Estimates for ideal, clean interfaces

Q: What does estimated r2SCAN+rVV10 give for CaCl2(110) (Pnnm)/Li2Te(111) (Fm-3m)?
A: The work of separation (WoS) is 0.28 J m⁻².

Task: estimate the estimated r2SCAN+rVV10 result for HfRu(100) (Pm-3m)/TiW(100) (Fd-3m) [bcc (100)].
Answer: work of separation (WoS) 7.01 J m⁻²

Task: estimate the estimated r2SCAN+rVV10 result for CuAu3(100) (Pm-3m)/VN(100) (Fm-3m).
Answer: work of separation (WoS) 1.88 J m⁻²

Task: estimate the estimated r2SCAN+rVV10 result for I4/mcm Mo2B(001) on Cmcm La3TaO7(001) (remark: this method failed a lab check: work of separation).
Answer: work of separation (WoS) 1.74 J m⁻²

Task: estimate the estimated r2SCAN+rVV10 result for Ta2Ni(101) (I4/mcm)/CdS(110) (F-43m) (remark: this method failed a lab check: work of separation).
Answer: work of separation (WoS) 2.44 J m⁻²

Task: estimate the estimated r2SCAN+rVV10 result for TiAl(110) (P4/mmm)/SrHg(100) (Pm-3m).
Answer: work of separation (WoS) 2.11 J m⁻²

Q: What does estimated r2SCAN+rVV10 give for CdSiAs2(110) (I-42d)/CaMg2Sb2(0001) (P-3m1)?
A: The work of separation (WoS) is 0.66 J m⁻².

Task: estimate the estimated r2SCAN+rVV10 result for Cr3C2(100) (Pnma)/Bi2SiO5(100) (Cmc2_1) (remark: this method failed a lab check: work of separation).
Answer: work of separation (WoS) 3.47 J m⁻²

Task: estimate the estimated r2SCAN+rVV10 result for ScAl3(111) (Pm-3m)/LiGa(111) (Fd-3m).
Answer: work of separation (WoS) 1.14 J m⁻²

Task: estimate the estimated r2SCAN+rVV10 result for ZrH2(112) (I4/mmm)/GaPO4(10-12) (P3_121) (remark: this method failed a lab check: work of separation).
Answer: work of separation (WoS) 2.38 J m⁻²

Task: estimate the estimated r2SCAN+rVV10 result for Im-3m W(111) on Fm-3m YB12(100).
Answer: work of separation (WoS) 5.22 J m⁻²

Task: estimate the estimated r2SCAN+rVV10 result for YB12(100) (Fm-3m)/Y2MoO6(100) (C2/c) (remark: this method failed a lab check: work of separation).
Answer: work of separation (WoS) 2.11 J m⁻²